Approximate values: calculated results with some random noise added.

Note that the approximate r2SCAN (VASP, relaxed) E_seg (bulk → site) for Ga substituting for Si in plane 5 (site 1, 4 Si neighbors) at the a-Ti0.50Si0.50/Si interface, sample 3 is -0.9 eV.
Property: interfacial segregation energy relative to bulk InP; system: tellurium sitting on arsenic or phosphorus sites where the In0.5Al0.5As layer meets the underlying InP(001) (areal density 0.72 × 10¹⁴ cm⁻²); approximate DFT (r2SCAN) value: 0.03 eV.
Using approximate r2SCAN+rVV10 with HSE06 band edges, we find that the conduction band step from Ca2ZnN2 to Cs2PtCl6 for cubic Cs2PtCl6(100) deposited on tetragonal Ca2ZnN2(001) is -0.53 eV.
With exchange and correlation described by approximate DFT (r2SCAN), the energy of an interstitial in bulk Si0.5Ge0.5 relative to the main interface site for the Si0.5Ge0.5/Ge(001) heterojunction with Na incorporated interstitially at the interface (areal density 1.55 × 10¹⁴ cm⁻²) (remark: the alloy is an ordered stand-in) is 0.01 eV.
In this work, the E_mig for 3D diffusion for the cadmium–vacancy pair moving on the magnesium sublattice in rock-salt magnesia (doubly negative) at the approximate hybrid DFT (HSE06) level is 1.84 eV.
The approximate DFT (r2SCAN) number for the acceptor level (0/-1) above E_v of a defect pair of magnesium replacing silicon and chlorine replacing carbon in 4H-silicon carbide is about 2.47 eV.
What does approximate hybrid DFT (HSE06) give for the transition level (+6/+4) below E_c of a defect pair of yttrium replacing zirconium and nitrogen replacing oxygen in ordered Hf0.5Zr0.5O2 (Pc, modeled as an ordered alloy) (remark: the host may rearrange around N_O–Y_Zr(+6); N_O–Y_Zr(+6) may not be converged; the host may rearrange around N_O–Y_Zr(+4); N_O–Y_Zr(+4) may not be converged)? 5.23 eV.
Checked the approximate hybrid DFT (HSE06) E_mig for 3D diffusion for diffusion of interstitial antimony in zinc-blende boron nitride (triply positive) (remark: r2SCAN's barrier changed by -0.38 eV from the smaller supercell to the larger, so it may not be converged in the cell's size) and got 6.21 eV.
Question: For Sn migration by the vacancy mechanism in Ti (P63/mmc, hcp, on Ti's site, paired with a vacancy of Ti), what is the highest transition-state energy among solute hops in approximate DFT (r2SCAN)? Answer: about 0.44 eV.
We consider aluminum replacing tin in rutile stannic oxide, for which the approximate hybrid DFT (HSE06) acceptor level (0/-1) below E_c is 2.37 eV.
